Machine-learning estimates, not calculations

ML-estimated r²SCAN+rVV10 predicts that the I4_1/amd thorium tetrachloride (001)/F-43m LiAlSi(100) interface has an ideal work of separation (W_sep) of 0.87 J/m2. ML-estimated r²SCAN+rVV10 predicts that the C2/m Nb6C5(110)/F-43m indium antimonide (110) interface (remark: this method failed a lab check: work of separation) has an ideal work of separation (W_sep) of 1.78 J/m2. ML-estimated r²SCAN+rVV10 gives the R-3m cadmium chloride (0001)/C222_1 Y3TaO7(110) interface an ideal work of separation (W_sep) of 0.41 J/m2. ML-estimated r²SCAN+rVV10 predicts that the P-3m1 zirconium ditelluride (0001)/R-3m PtCoO2(01-12) interface has an ideal work of separation (W_sep) of 0.63 J/m2.